Surrogate-model predictions

{"compound": "monoclinic ZrO2", "system": "1NN complex of the Li interstitial with an interstitial Li atom", "method": "ML-predicted HSE06", "charge-conserving binding energy for Li_i(+1) + Li_i(+1) → Li_i–Li_i(+2) [eV]": -0.02}
{"compound": "polar orthorhombic HfO2", "system": "La_Hf-Nb_Hf complex", "method": "surrogate HSE06", "binding energy (positive if they attract) (Fermi level at the host's own trapped hole's level) [eV]": 0}
{"compound": "4H-SiC", "space_group": "P63mc", "system": "As_C substitutional defect with a vacant C site as its nearest neighbour", "method": "ML-predicted HSE06", "binding energy associated with As_C(+1) + v_C(-1) → As_C–v_C(0) [eV]": 1.66}
{"compound": "alpha-quartz SiO2", "space_group": "P3221", "system": "C on Si's site next to interstitial vanadium (V, which isn't a vacancy)", "method": "surrogate hybrid DFT (HSE06)", "complex binding energy ((C(Si)–vanadiumᵢ)[-1] from C(Si)[0] + vanadiumᵢ[-1], positive = bound) [eV]": 2.49}
{"compound": "2H-WSe2", "space_group": "P63/mmc", "system": "C at a site normally held by Se as a nearest neighbour of Zr substituting for W", "method": "ML-estimated HSE06", "energy gain upon C_Se(0) + Zr_W(0) → C_Se–Zr_W(0) [eV]": 0.5}
{"compound": "bixbyite In2O3", "system": "substitutional Cd on the In sublattice paired with a V_In vacancy", "method": "surrogate HSE06", "neutral binding energy [eV]": 1.25}
{"compound": "Hf0.5Zr0.5O2 in hafnia's polar orthorhombic form, with Hf and Zr in alternate (001) planes", "system": "F_O-F_i pair", "method": "ML-predicted HSE06", "binding energy (positive if they attract) (F_O(+1) + F_i(0) → F_O–F_i(+1)) [eV]": 0.16}
{"compound": "α-Al2O3", "system": "Y on Al's site next to interstitial H", "method": "ML-HSE06", "binding energy associated with Y_Al(0) + H_i(-1) → Y_Al–H_i(-1) [eV]": 0.45}
{"compound": "silicon", "system": "nearest-neighbor pair of a K atom at an interstitial site and an extra, interstitial Co atom", "method": "surrogate HSE06", "binding energy at E_F = the valence band's top [eV]": -0.21}
{"compound": "rutile SnO2", "space_group": "P42/mnm", "system": "one Zn atom in place of a host Sn atom with As at a site normally held by Sn as its nearest neighbour", "method": "ML-HSE06", "binding energy of the +2 complex [eV]": 0.14}
{"compound": "wurtzite ZnO", "space_group": "P63mc", "system": "complex of substitutional La on the Zn sublattice and substitutional Mg on the Zn sublattice", "method": "ML-estimated HSE06", "charge-conserving binding energy for La_Zn(+1) + Mg_Zn(0) → La_Zn–Mg_Zn(+1) [eV]": 0.02}
{"compound": "h-BN", "system": "Cl occupying one N site directly beside one C atom in place of a host N atom", "method": "ML-HSE06", "binding energy (positive if they attract) (C_N(-1) + Cl_N(+2) → C_N–Cl_N(+1)) [eV]": 2.41}